Surrogate-model predictions

Cu(111)/Ta2Ni(101) by ML-predicted r²SCAN+rVV10 => work of separation 4.06 J/m²
HfB12(110)/Cu(100) by ML-predicted r²SCAN+rVV10 => work of separation 3.84 J/m²
NbB(010)/YSi(111) by ML-predicted r²SCAN+rVV10 => work of separation 3.39 J/m²
W2C(010)/LaZn(100) by ML-predicted r²SCAN+rVV10 => work of separation 3.7 J/m²